In3Y4Te6S5 [C2/c, #15] by ML-DFT-HSE06 => predicted band gap 0.04 eV
ZrCuTlTe3 (130) [Cmcm, #63] by ML-r2SCAN+rVV10 => surface energy 0.38 J/m2
CaRb2GeSe2S2 [C2, #5] by ML-DFT-r2SCAN => hole mass 1.64 m_e
Y5C2As4 [C2/m] by ML-DFT-r2SCAN => bulk modulus 76 GPa
Zn3As2O6 [Pbam, #55], absolute temperature 300 K by ML-DFT-r2SCAN => isotopically pure lattice thermal conductivity 2.04 W/(m K)
Cu2C3Pd3 [P-1, #2], v_Pd^0, Pd-rich chemical potentials by ML-DFT-r2SCAN => defect formation energy 1.51 eV
Au2CaSrAs2 [P-62m, #189] by ML-DFT-r2SCAN => bulk modulus 65 GPa
ZrSiMn [Imma] by ML-DFT-r2SCAN => energy of formation -0.65 eV/atom
ZrO2-B2O3-SiO2 glass (molar ratio 63.6:13.6:22.7) by ML-r2SCAN with HSE06's shift (remark: a learned potential made the glass; this method failed a lab check) => predicted Tauc gap 5.38 eV
ZrHfSb [Pnma, #62], v_Zr^0, Zr-rich chemical potentials by ML-DFT-r2SCAN => defect formation energy 1.96 eV
cubic VN(100)/orthorhombic RuGa2(010) interface by ML-r2SCAN+rVV10 with HSE06 band edges (remark: this method failed a lab check) => electron barrier 0.75 eV
Zr0.5Al0.36Sr0.11Ta0.03O0.9N0.55 glass by ML-r2SCAN+rVV10 (remark: a learned potential made the glass) => formation energy -2.66 eV/atom
In0.0625Ga0.9375As0.125Sb0.875/MgSe0.9375Te0.0625 on GaAs0.5Sb0.5(001) by ML-HSE06+SOC (remark: this method failed a lab check) => hole barrier from the first layer into the second 2.29 eV
B86Si14 glass (2.855 g/cm3) by ML-r2SCAN+rVV10 (remark: a learned potential made the glass) => formation energy 0.28 eV/atom
AlPt2F11 [P4/n] by ML-DFT-r2SCAN => static permittivity 4.92
RbCs2O12 [C2, #5] by ML-r2SCAN+rVV10 => bulk modulus 16.4 GPa
CsBe2Br5 [C2] by ML-r2SCAN+rVV10 => predicted band gap 5.55 eV
W4GeSi3 [P6/mmm, #191] by ML-DFT-r2SCAN => shear modulus 138 GPa
IrRe3Ge4 [R3, #146] by ML-DFT-r2SCAN => energy of formation 0.06 eV/atom
TeO2-Nb2O5 glass (molar ratio 93:7) by ML-r2SCAN+rVV10 (remark: a learned potential made the glass) => density 5.47 g/cm³
CuAu-I-type MnPt(001)/monoclinic Ba3P14(010) interface by ML-r2SCAN+rVV10 (remark: this method failed a lab check) => work of separation 2.03 J/m²
ZnO(000-1) contacted by PtSb by ML-r2SCAN with HSE06 band edges (remark: this method failed a lab check) => electron barrier 0.79 eV
amorphous Sr64Ba36 oxide by ML-r2SCAN+rVV10 (remark: a learned potential made the glass) => density 4.84 g/cm³
Si0.09B0.23N0.4H0.28 glass (2.261 g/cm3) by ML-DFT-r2SCAN (remark: a learned potential made the glass) => static dielectric constant 5.97
β-Ga2O3(001) contacted by Ni2In by ML-DFT-r2SCAN => interface energy 1.01 J/m²
NiTiB2O6 [R-3, #148] by ML-r2SCAN, quasi-harmonic to first order => mean linear thermal expansion at 300 K by r2SCAN 6.6 10⁻⁶/K
L12 TmIn3(100)/monoclinic HfO2(10-1) interface by ML-r2SCAN+rVV10 with HSE06 band edges (remark: this method failed a lab check; 4f levels left out) => electron barrier 1.14 eV
Ti3Sc3N5 (11-3) [P2_1/c, #14] by ML-r2SCAN+rVV10 => surface energy 1.78 J/m2
Ba7Si(BO3)6 [R-3] by ML-DFT-HSE06 => electronic permittivity 2.98
Sn2Ni2CaO7 [I4/mmm, #139] by ML-r2SCAN+U => mean electron mass 0.31 m_e
Zr0.7Nb0.3Se2.15/GaN by ML-r2SCAN with hybrid band edges (remark: a learned potential made the glass; this method failed a lab check) => electron barrier 0.69 eV
Ag(111) deposited on Si-terminated La2SiO5(010) by ML-r2SCAN+rVV10 with HSE06 band edges => electron barrier 2.43 eV